# A fitted model's guesses (not calculations)

Compound, Symmetry, Method, Elastic constant (C13) [GPa]
GaAgB2H6N12, "P-1, No. 2", ML-r2SCAN+rVV10, 19
Zn12Te8PS3, Pm, ML-DFT (r2SCAN), 36
Cs2H2SiAs4O14, P-1, ML-DFT (r2SCAN), 20
W2Cr5, "C2/m, No. 12", ML-DFT (r2SCAN), 75
BaCu10O6, "P4_22_12, No. 94", ML-r2SCAN+U, 73
LaFe2AsP, "I4mm, No. 107", ML-DFT (r2SCAN), 61
Li2NbO3, Fddd, ML-DFT (r2SCAN), 60
Al3Ga2Co3Ni2Rh5, "Cmcm, No. 63", ML-DFT (r2SCAN), 150
BiMnSnP4, "Imma, No. 74", ML-DFT (r2SCAN), 46
Sr3Mg2Cu, "P-3m1, No. 164", ML-DFT (r2SCAN), 11
CaAuGe3, "I-4m2, No. 119", ML-DFT (r2SCAN), 58
Zn2MnO3(PO4), "Cm, No. 8", ML-r2SCAN+U, 82
MgCd2GeTe2Se2, "R3m, No. 160", ML-r2SCAN+rVV10 and r2SCAN, 34
Hf2Ni2Cu2GaAl, "P-4m2, No. 115", ML-DFT (r2SCAN), 141
Ge6Ru3Pt22Rh3W2, "C2/m, No. 12", ML-DFT (r2SCAN), 187
MnAl5, "I4/mcm, No. 140", ML-DFT (r2SCAN), 49